Estimates for ideal, clean interfaces

Q: What does surrogate r2SCAN+rVV10 give for Fdd2 PdF4(110) on P63/mmc MoSe2(0001)?
A: The separation work is 0.61 J/m2.

Q: What does surrogate r2SCAN+rVV10 give for F-43m NiMnSb(100) on I-42d CdSnP2(100) (remark: this method failed a lab check: work of separation)?
A: The separation work is 2.25 J/m2.

Task: estimate the surrogate r2SCAN+rVV10 result for Ca(111) bonded to B-terminated Mo2B(001) (CuAl2 structure) (remark: this method has passed no lab check, and failed one on pairs that react).
Answer: ideal work of separation (W_sep) 2.41 J/m2

Task: estimate the surrogate r2SCAN+rVV10 result for Ge4As2Te7(0001) covered by LaZn(110) (remark: this method failed a lab check: work of separation).
Answer: separation work 1.46 J/m2